Estimated by a model fitted to DFT

4H-SiC, (Ti_Si–C_Si) defect complex
functional: estimated hybrid DFT (HSE06)
binding energy (positive if they attract) (C_Si(0) + Ti_Si(0) → C_Si–Ti_Si(0)): 0.07 eV

zinc-blende GaSb (F-43m), C on Sb's site next to a vacancy of Ga
functional: ML-estimated hybrid DFT (HSE06)
remark: shallow levels aren't counted
transition level above valence band (0/-1): 0.02 eV

AlN, (Kᵢ–C_Al) defect complex
functional: ML-hybrid DFT (HSE06)
remark: shallow levels aren't counted
transition level above valence band (+1/0): 3.31 eV

monoclinic HfO₂ (P2₁/c), (N_O–Li_Hf) defect complex
functional: ML-hybrid DFT (HSE06)
binding energy (positive if they attract) (Li_Hf(-1) + N_O(+2) → Li_Hf–N_O(+1)): 3.67 eV

low quartz (SiO₂), (Na_Si–Ga_Si) defect complex
functional: ML-predicted hybrid DFT (HSE06)
remark: shallow levels aren't counted
transition level above valence band (-3/-4): 5.15 eV

GaN, (W_Ga–In_Ga) defect complex
functional: ML-hybrid DFT (HSE06)
remark: shallow levels aren't counted
transition level above valence band (+3/+2): 1.21 eV

h-BN (P63/mmc), Li on B's site next to interstitial Be
functional: surrogate hybrid DFT (HSE06)
binding energy (positive if they attract) (Li_B(-2) + Be_i(+1) → Li_B–Be_i(-1)): 4.02 eV

monoclinic ZrO₂, (Cᵢ–F_O) defect complex
functional: estimated hybrid DFT (HSE06)
binding energy (positive if they attract) (F_O(+1) + C_i(+1) → F_O–C_i(+2)): -0.07 eV

α-quartz GeO₂, bismuth hopping between interstitial positions, 1+ charge state
functional: ML-predicted DFT (r2SCAN)
migration barrier: 0.76 eV

theta-Al₂O₃, (V_Al–La_Al) defect complex
functional: ML-hybrid DFT (HSE06)
binding energy (positive if they attract) (La_Al(0) + v_Al(-2) → La_Al–v_Al(-2)): 0.81 eV

GaAs, (In_Ga–Ge_Ga) defect complex
functional: ML-estimated hybrid DFT (HSE06)
binding energy (positive if they attract) (Ge_Ga(+1) + In_Ga(0) → Ge_Ga–In_Ga(+1)): 0 eV

Si, (Cuᵢ–Ag_Si) defect complex
functional: ML-hybrid DFT (HSE06)
remark: shallow levels aren't counted
transition level above valence band (0/-1): 0.75 eV

β-Ga₂O₃, (Mo_Ga–F_O) defect complex
functional: ML-hybrid DFT (HSE06)
binding energy (positive if they attract) (between neutral defects): 0.07 eV

ZnO, titanium hopping between interstitial positions, 4+ charge state
functional: ML-estimated DFT (r2SCAN)
migration barrier: 1.47 eV

bixbyite In₂O₃ (Ia-3), (Ta_In–C_O) defect complex
functional: ML-estimated hybrid DFT (HSE06)
remark: shallow levels aren't counted
transition level above valence band (+8/+6): 0.88 eV

monoclinic ZrHfO₄ (Pc), (Sc_Hf–Lu_Hf) defect complex, ordered arrangement of the alloy atoms
functional: estimated hybrid DFT (HSE06)
binding energy (positive if they attract) (between neutral defects): 0.87 eV

CaF2 (Fm-3m), B migration by the vacancy mechanism, fluorite-type, on Ca's site, paired with a vacancy of Ca, charge -1
functional: ML-DFT (r2SCAN)
migration barrier: 1.62 eV

monoclinic ZnGaInO₄ (P2/m), (Hf_Ga–Ga_Zn) defect complex, ordered arrangement of the alloy atoms
functional: estimated hybrid DFT (HSE06)
binding energy (positive if they attract) (Ga_Zn(+1) + Hf_Ga(+1) → Ga_Zn–Hf_Ga(+2)): -0.28 eV

rutile TiO₂, nickel hopping between interstitial positions, 3+ charge state
functional: ML-DFT (r2SCAN)
migration barrier: 1 eV

beta-Si₃N₄ (P6₃/m), (Ca_Si–B_Si) defect complex
functional: estimated hybrid DFT (HSE06)
binding energy (positive if they attract) (B_Si(-1) + Ca_Si(0) → B_Si–Ca_Si(-1)): 1.15 eV

molybdenite (MoS₂) (P6₃/mmc), (Fᵢ–Beᵢ) defect complex
functional: surrogate hybrid DFT (HSE06)
binding energy (positive if they attract) (between neutral defects): 1.9 eV